Estimates, from a fitted model

# ML-estimated Debye temperature [K]
Cd2Sn (space group Fm-3m) | 170
TaS1.18Te0.82 | 180
Na1 Se2 Y1 (space group R-3m, rhombohedral) | 270
Be2 Pr1 Sn2 | 290
Si2NiRu2 | 420
Hf2Si0.1Ge0.9 | 330
Hf2 Na2 O1 Re2 | 240
C2 Co2 Hf1 | 480
Hg5 I16 Li6 | 110
Ge1 Ti1 Zn1 | 420
Br0.96F0.04 | 120
SrPtAl3 | 320
Nb0.4Mo0.6 | 390
Fe0.99Ni0.01Ge3 (space group Im-3) | 390
Ce2 Sc2 Te7 | 200
Zn10.63Co2.1996Fe0.1404 | 340
H3Si (space group Pm-3n) | 250
YSbH4 | 300
CaCu2Sb2 | 230
LaDySi | 250
Ba5 Bi5 Ga4 | 150
Ir0.58Ni0.288Rh0.072Se2 | 240
Zr4GaPt3 | 230
In9 Sc4 Y11 | 240